Q: What does ML-r2SCAN give for the Y₂In/InAs(110) metal-semiconductor junction?
A: The interface energy per unit area is -1.72 J m-2.

Task: estimate the ML-r2SCAN result for neutral Va_O in tetragonal BaSiTeO₆ in P4̄m2, no. 115 (O-rich conditions).
Answer: formation energy E_f 2.29 eV

Task: estimate the ML-r2SCAN+rVV10 with HSE06 band edges result for monolayer WSe2 on Ti3C2Cl2 (remark: this method failed a lab check).
Answer: n-type Schottky barrier 1.14 eV

Task: estimate the ML-r2SCAN+rVV10 result for neutral Va_I in cubic Pu₆TlI₈ in Fm3̄m, no. 225 (I-rich conditions).
Answer: formation energy E_f 3.05 eV

Task: estimate the ML-r2SCAN result for Ac2PuO6 in Pnnm.
Answer: mean linear CTE at 300 K 7.9 10⁻⁶/K

Task: estimate the ML-r2SCAN and r2SCAN+rVV10 result for tetragonal K₂BeSnSe₄ in I4̄2m, no. 121.
Answer: high-frequency dielectric constant ε∞ 5.17

Q: What does ML-r2SCAN with hybrid band edges give for the Si/a-Hf₀.₈Tm₀.₂O₁.₉ interface (remark: a learned potential made the glass; this method failed a lab check; 4f levels left out)?
A: The electron injection barrier is 1.59 eV.

Task: estimate the ML-RPBE result for the cubic MoC(100) surface in Fm3̄m, no. 225.
Answer: energy of oxygen adsorption with the revised Perdew–Burke–Ernzerhof (RPBE) functional 0.32 eV

Task: estimate the ML-r2SCAN result for the hexagonal ZrMn₃B₂(101̄0) surface in P6/mmm, no. 191.
Answer: E_surf 2.43 J m-2

Task: estimate the ML-r2SCAN+rVV10 result for F-43m ZnS(110) on Fm-3m K2S(110) (remark: this method failed a lab check).
Answer: work of separation (WoS) 0.67 J m-2

Q: What does ML-r2SCAN give for tetragonal ordered Mg₀.₅Zn₀.₅S in P4̄m2, no. 115?
A: The κL (avg., isotopically pure, 300 K, r2SCAN-BTE) is 19.0 W/mK.

Task: estimate the ML-r2SCAN result for Sr2InAlO5 in P21/c.
Answer: average electron effective mass 0.41 m_0

Task: estimate the ML-r2SCAN+rVV10 result for triclinic GaS₂ in P1̄, no. 2.
Answer: mh 1.93 m_0

Q: What does ML-DD-RSH-CAM with spin-orbit coupling give for monoclinic Be₂ZnTe₃ in Cc, no. 9?
A: The estimated E_gap is 2.70 eV.

Q: What does ML-r2SCAN+rVV10 give for tetragonal Fr₅Mg₃Mn₂Br₁₅ in I4̄, no. 82 (absolute temperature 300 K)?
A: The lattice thermal conductivity κl in the absence of isotopic disorder is 0.316 W/mK.

Task: estimate the ML-r2SCAN+rVV10 result for the tetragonal KCaInWO₆(100) surface in P4₂/mmc, no. 131.
Answer: E_surf 1.23 J m-2